Compound, Space group, System, Theory, Remark, Result
BaReGa, C2/m, (010) surface, ML-r2SCAN meta-GGA, -, electron work function 2.53 eV
AgNbO3/La0.5Bi0.5Al0.25In0.75O3 heterojunction grown on K0.5Ag0.5TaO3(001), -, -, an ML model of a dielectric-dependent hybrid + spin-orbit coupling, this method failed a lab check, Ec(La0.5Bi0.5Al0.25In0.75O3) - Ec(AgNbO3) 1.68 eV
antimony in ruthenium at 700 K, -, -, ML-r2SCAN meta-GGA, -, grain boundary segregation free energy -0.77 eV
Mg15BeB144N16, "R3m, No. 160", -, ML-r²SCANh, -, static εr 12.9